Pd (111) contact to MoSe2 monolayer by ML-r2SCAN+rVV10 → work per unit area to rigidly separate the interface 1.32 J/m^2
monolayer MoSSe (Se side down) on Cu3Au(111) by ML-r2SCAN+rVV10 → work per unit area to rigidly separate the interface 0.75 J/m^2
Ag (100) contact to PbI2 monolayer by ML-r2SCAN+rVV10 → work per unit area to rigidly separate the interface 0.40 J/m^2
monolayer SnS2 on CoSi2(111) by ML-r2SCAN+rVV10 → work per unit area to rigidly separate the interface 0.90 J/m^2
Pd (110) contact to antimonene monolayer by ML-r2SCAN+rVV10 → work per unit area to rigidly separate the interface 3.13 J/m^2
1T-TaSe2 contact to MoSe2 monolayer by ML-r2SCAN+rVV10 → work per unit area to rigidly separate the interface 0.30 J/m^2
Rh (100) contact to SnSe2 monolayer by ML-r2SCAN+rVV10 → work per unit area to rigidly separate the interface 5.18 J/m^2
ZrSiS contact to PtS2 monolayer by ML-r2SCAN+rVV10 → work per unit area to rigidly separate the interface 0.28 J/m^2